Estimated by a model fitted to DFT

Crystal  Theory  Remark  Result
film of V (100) on PdHg (111)  ML-r2SCAN+rVV10  -  separation work 3.64 J/m²
film of CoPt (100) on HfTe5 (021)  ML-r2SCAN+rVV10  -  separation work 1.83 J/m²
film of Fe3C (110) on WS2 (0001)  ML-r2SCAN+rVV10  this method failed a lab check: work of separation  separation work 0.75 J/m²
film of LuRh2 (110) on LaCuO3 (10-14)  ML-r2SCAN+rVV10  -  separation work 3.99 J/m²
film of TaP (001) on TbMg (111)  ML-r2SCAN+rVV10  -  separation work 3.21 J/m²
R-3m Sb(0001) on P63/mmc NiSb(10-11)  ML-r2SCAN+rVV10  -  separation work 1.2 J/m²
P21/m HfS3(001) on P21/m HfSe3(10-1)  ML-r2SCAN+rVV10  -  separation work 0.32 J/m²
film of TiNiSn (100) on GaAs (110)  ML-r2SCAN+rVV10  -  separation work 1.6 J/m²
film of Ta2Se3 (10-1) on ZrTe (10-10)  ML-r2SCAN+rVV10  -  separation work 0.31 J/m²
interface between Ca (001) and RuO2 (101)  ML-r2SCAN+rVV10  this method has passed no lab check, and failed one on pairs that react  ideal work of separation (W_sep) 3.78 J/m²
film of LaPt2 (110) on ZnSnF6 (01-12)  ML-r2SCAN+rVV10  this method failed a lab check: work of separation  separation work 2.81 J/m²
film of W5Si3 (110) on LaBi (100)  ML-r2SCAN+rVV10  -  separation work 1.92 J/m²